{"formula": "bilayer TaLaTe4", "xc": "ML-r²SCAN+rVV10", "remark": "this method failed a lab check", "work of adhesion [J/m2]": 0.308}
{"formula": "bilayer of SrSbSe₂F", "xc": "ML-r²SCAN+rVV10", "remark": "this method failed a lab check", "work of adhesion [J/m2]": 0.341}
{"formula": "bilayer of Ti₂PS₂", "xc": "ML-r²SCAN+rVV10", "remark": "this method failed a lab check", "work of adhesion [J/m2]": 0.371}
{"formula": "bilayer of Li₂WSe₄", "xc": "ML-r²SCAN+rVV10", "remark": "this method failed a lab check", "work of adhesion [J/m2]": 0.205}
{"formula": "bilayer of TiLaS₃", "xc": "ML-r²SCAN+rVV10", "remark": "this method failed a lab check", "work of adhesion [J/m2]": 0.355}
{"formula": "bilayer of ScCl₃", "xc": "ML-r²SCAN+rVV10", "remark": "this method failed a lab check", "work of adhesion [J/m2]": 0.162}
{"formula": "bilayer of Ga₂SeTe", "xc": "ML-r²SCAN+rVV10", "remark": "this method failed a lab check", "work of adhesion [J/m2]": 0.242}
{"formula": "bilayer NiI2O8", "xc": "ML-r²SCAN+rVV10", "remark": "this method failed a lab check", "work of adhesion [J/m2]": 0.502}
{"formula": "bilayer Ni2AsTe2", "xc": "ML-r²SCAN+rVV10", "remark": "this method failed a lab check", "work of adhesion [J/m2]": 0.379}
{"formula": "bilayer of GeAs₂", "xc": "ML-r²SCAN+rVV10", "remark": "this method failed a lab check", "work of adhesion [J/m2]": 0.319}
{"formula": "bilayer of PbSb₂S₄", "xc": "ML-r²SCAN+rVV10", "remark": "this method failed a lab check", "work of adhesion [J/m2]": 0.290}
{"formula": "bilayer PtBi2S4", "xc": "ML-r²SCAN+rVV10", "remark": "this method failed a lab check", "work of adhesion [J/m2]": 0.393}